Estimates, from a fitted model

# ML-estimated band-gap energy [eV]; ML-estimated compression modulus [GPa]; ML-estimated formation enthalpy [eV/atom]; ML-estimated Young's modulus [GPa]
BaS₀.₉₅Se₀.₀₅: 3.66 46.9 -2.40 66
K₆Na₆Sb₃As: 0.99 20.0 -0.55 28
Ca₂H₃Br₀.₈Cl₀.₂: 3.46 39.8 -1.10 69
holmium(III) selenide [P2₁/m, no. 11]: 1.92 60 -2.10 74
HoInO₃ (holmium indium oxide): 3.72 167 -2.93 170
GeV3.95Nb0.05S8: 0.34 82 -0.99 100
SbAgSiSe₄: 1.69 27.6 -0.36 32
NiS₁.₉₂Se₀.₀₈ [P6₃/mmc, no. 194]: 0.42 85 -0.43 130
CsCr₂FeH₄O₁₀ [P1̄, no. 2]: 1.60 31.6 -1.53 40
Ca-Er-Bi compound Ca₃.₃Er₀.₇Bi₃: 0.29 41.6 -1.00 60
Sc₀.₃₇Ga₀.₆₃N (scandium gallium nitride): 3.65 167 -1.18 210
BaB₆₆ (barium boride): 1.36 201 -0.15 420
CuGe₀.₆Sn₀.₄O₃: 3.18 58 -1.46 90
Cs₀.₃Rb₀.₇Cl (cesium rubidium chloride): 8.15 16.7 -2.26 20
MgCd₃Te₄ (magnesium cadmium telluride): 1.92 40.0 -0.63 36
Co₄P₂Br₃: 1.47 35.0 -0.55 56